Surrogate-model predictions for real and hypothetical materials:

| Formula | Symmetry | Functional | Remark | Result |
|---|---|---|---|---|
| amorphous Si22Sb20As51Te7 | - | ML-r²SCAN with HSE06's shift | a learned potential made the glass; this method failed a lab check | predicted Tauc gap 0.65 eV |
| NaMnZr2Cl11 | C2/m, No. 12 | ML-r²SCAN+U | - | formation energy from the elements -2.01 eV atom⁻¹ |